# Predictions of a model fitted to DFT

With ML-r²SCAN, we obtain for Au5Ga8Zn12Ca25 [I-4] a bulk elastic modulus of 40.3 GPa.

With ML-r²SCAN, we obtain for Zn4AgCu(100) [P4/mmm] a work function of 4.22 eV.